# Estimates from a network trained on simulations for known or invented materials

tetragonal Ca2 In8 Pt1 (P4/mmm) by ML-DFT-r2SCAN → absorptive part of the interband relative permittivity at 0.75 eV 72
monoclinic Ce3 Cu4 Y2 (C2/m) by ML-DFT-r2SCAN → absorptive part of the interband relative permittivity at 0.75 eV 60
hexagonal In3 Pt2 Y1 (P6/mmm) by ML-DFT-r2SCAN → absorptive part of the interband relative permittivity at 0.75 eV 23.7
tetragonal Cu1 Ga2 Ir1 (P4/mmm) by ML-DFT-r2SCAN → absorptive part of the interband relative permittivity at 0.75 eV 34.4
rhombohedral Hf8 P7 Sb9 Ti7 Zr3 (R3) by ML-DFT-r2SCAN → absorptive part of the interband relative permittivity at 0.75 eV 43.3
orthorhombic Ba1 Ga3 Rh1 (Imma) by ML-DFT-r2SCAN → absorptive part of the interband relative permittivity at 0.75 eV 28.4
orthorhombic Al5 Ni6 Zn1 (Cmmm) by ML-DFT-r2SCAN → absorptive part of the interband relative permittivity at 0.75 eV 4.22
hexagonal C48 Cr47 Mn1 (P$\bar{6}$2m) by ML-DFT-r2SCAN → absorptive part of the interband relative permittivity at 0.75 eV 26.5
hexagonal Ge1 Ti2 Y1 (P6/mmm) by ML-DFT-r2SCAN → absorptive part of the interband relative permittivity at 0.75 eV 35.9
orthorhombic Mg2 Sc2 Ta3 (Cmmm) by ML-DFT-r2SCAN → absorptive part of the interband relative permittivity at 0.75 eV 60
Sb2NiAl (P4/mmm) by ML-DFT-r2SCAN → absorptive part of the interband relative permittivity at 0.75 eV 48.1
VMo4P3 (I4/mcm) by ML-DFT-r2SCAN → absorptive part of the interband relative permittivity at 0.75 eV 68